Values estimated by a neural network (not first-principles results)

## BaMn₇O₁₂ [Im-3], neutral Mn vacancy (VMn), Mn-rich limit
ML-r2SCAN+U results
ΔM_tot: -5.7 Bohr magnetons